crystal  space group  case  theory  remark  result
La2HfZn3Ga4  P-4m2  -  ML-r2SCAN  -  hydrostatic bulk modulus 80 GPa
AlAs2  P6_3/mmc  -  ML-r2SCAN  -  vibrational free energy (1000 K) -366 meV/atom
Cs6Na8Li4Sb3As3  P-1  cesium vacancy (VCs)  ML-DD-RSH-CAM  further charges may be stable  transition level below conduction band (+1/0) 1.3 eV
Ca2AlSbS5  Cmc21  -  ML-r2SCAN+rVV10  -  Poisson ratio 0.28
Ga2Sb3O9F3  Fmmm  -  ML-r2SCAN  -  estimated gap slope with log volume -8.0 eV
Na2AuAlF6  C2/m  -  ML-r2SCAN with spin–orbit coupling  -  conduction spin splitting 0 meV
La4Zr2SiO12  P-1  -  ML-r2SCAN shifted to the HSE06 gap with spin–orbit coupling  -  Abbe number 41
La2FePdN  P4/mmm  -  ML-r2SCAN  -  magnon bandwidth 447 meV
TaF5  C2/m  -  ML-r2SCAN+rVV10 shifted to the HSE06 gap  -  birefringence at long wavelengths 0.06
Ta8Ti35V5C24  P2_1/m  -  ML-r2SCAN  -  volume 13 Å³ per atom
Ra9Hg2Se9  Cmcm  -  ML-r2SCAN with spin–orbit coupling  -  conduction spin splitting 0 meV
La4Hf2Zn2C  I4/mmm  -  ML-r2SCAN  -  elastic constant (C44) 29 GPa